Estimated by a model fitted to DFT

1. cubic LaRu2 (100) deposited on tetragonal FePt (100): estimated r²SCAN+rVV10 work of separation 3.86 J/m^2
2. hexagonal Sm (0001) deposited on monoclinic TaSb2 (20-1): estimated r²SCAN+rVV10 work of separation 2.38 J/m^2
3. I41md NbP(103) on R-3 CaPdF6(10-11): estimated r²SCAN+rVV10 (remark: this method failed a lab check: work of separation) work of separation 2.15 J/m^2
4. B2 SmRh (111) deposited on CdI2-type PdTe2 (0001): estimated r²SCAN+rVV10 work of separation 2.26 J/m^2
5. rhombohedral Ni3Se2 (01-12) deposited on cubic Rb2PbCl6 (110): estimated r²SCAN+rVV10 (remark: this method failed a lab check: work of separation) work of separation 0.95 J/m^2
6. tetragonal MnPd (110) deposited on orthorhombic Ti6Ge5 (011): estimated r²SCAN+rVV10 work of separation 2.95 J/m^2
7. cubic AcH2 (111) deposited on 3C-Ag (100): estimated r²SCAN+rVV10 work of separation 1.6 J/m^2
8. tetragonal InGaAs2 (001) [zincblende (100)] deposited on monoclinic YTaO4 (001): estimated r²SCAN+rVV10 work of separation 0.53 J/m^2
9. rhombohedral LiPb (01-12) deposited on cubic Mg3P2 (110): estimated r²SCAN+rVV10 (remark: this method failed a lab check: work of separation) work of separation 0.82 J/m^2
10. TiN (001)/La2SiO5 (−101) (X1 oxyorthosilicate structure) stack: estimated r²SCAN+rVV10 (remark: this method failed a lab check: a work of adhesion's change between two substrates) work of separation 1.05 J/m^2
11. trigonal ZrS2 (0001) deposited on rhombohedral CaUO4 (01-12): estimated r²SCAN+rVV10 work of separation 0.35 J/m^2
12. cubic LuMg (110) deposited on orthorhombic ZnGeN2 (100): estimated r²SCAN+rVV10 (remark: this method failed a lab check: work of separation) work of separation 3.25 J/m^2
13. bct In (101) deposited on cubic TmAu (100): estimated r²SCAN+rVV10 work of separation 2.24 J/m^2
14. rhombohedral Bi (0001) deposited on cubic ZrN (100): estimated r²SCAN+rVV10 work of separation 0.91 J/m^2
15. P63/m Nb3Se4(10-10) on Fm-3m PrH2(111): estimated r²SCAN+rVV10 work of separation 1.38 J/m^2
16. cubic TaN (100) deposited on hexagonal Ti2GaC (0001): estimated r²SCAN+rVV10 work of separation 4.16 J/m^2